Estimated by a model fitted to DFT

Task: estimate the estimated r2SCAN+rVV10 result for beryllium (0001) [P63/mmc]/LiRhO2 (0001) [R-3m] (remark: this method failed a lab check: work of separation).
Answer: work of separation (WoS) 0.8 J/m^2

Task: estimate the estimated r2SCAN+rVV10 result for gallium arsenide (100) [F-43m]/SiGe (110) [F-43m].
Answer: work of separation (WoS) 2.2 J/m^2

Task: estimate the estimated r2SCAN+rVV10 result for silver (111) in contact with calcium tungstate (001) (scheelite type) (remark: this method failed a lab check: a work of adhesion's change between two substrates).
Answer: interfacial cleavage energy 0.5 J/m^2

Task: estimate the estimated r2SCAN+rVV10 result for titanium diboride (10-12) [P6/mmm]/HoNiSb (110) [F-43m] (remark: this method failed a lab check: work of separation).
Answer: work of separation (WoS) 2.9 J/m^2

Task: estimate the estimated r2SCAN+rVV10 result for Cmcm HfTe5(010) on I4/m Ti4O5(100).
Answer: work of separation (WoS) 1.2 J/m^2

Q: What does estimated r2SCAN+rVV10 give for Ta3Al2C (110) [P4132]/MgCu2 (110) [Fd-3m]?
A: The work of separation (WoS) is 3.5 J/m^2.

Task: estimate the estimated r2SCAN+rVV10 result for cobalt aluminate (111) [Fd-3m]/potassium hexafluorosilicate (111) [Fm-3m].
Answer: work of separation (WoS) 0.4 J/m^2

Task: estimate the estimated r2SCAN+rVV10 result for YGe (001) [Cmcm]/strontium metaantimonate (10-12) [P-31m] (remark: this method failed a lab check: work of separation).
Answer: work of separation (WoS) 2.2 J/m^2

Q: What does estimated r2SCAN+rVV10 give for AlTi4N3 (0001) [P63/mmc]/nickel monoaluminide (110) [Pm-3m]?
A: The work of separation (WoS) is 4.5 J/m^2.

Q: What does estimated r2SCAN+rVV10 give for Pt2Si3 (10-10) [P63/mmc]/magnesium selenide (100) [Fm-3m] (remark: this method failed a lab check: work of separation)?
A: The work of separation (WoS) is 0.6 J/m^2.

Q: What does estimated r2SCAN+rVV10 give for yttrium monoselenide (100) [Fm-3m]/cadmium (0001) [P63/mmc]?
A: The work of separation (WoS) is 0.9 J/m^2.

Q: What does estimated r2SCAN+rVV10 give for Pm-3m YPd3(111) on P63/mmc C(0001)?
A: The work of separation (WoS) is 0.7 J/m^2.